Values estimated by a neural network for possibly hypothetical materials.

With ML-r²SCAN, we obtain for HfK₂O₃ (#193) a transverse wave speed cT of 3.0 km s⁻¹.

Calculations on La2CuSn2 (C2/m) with ML-r²SCAN yield a transverse wave speed cT of 2.3 km s⁻¹.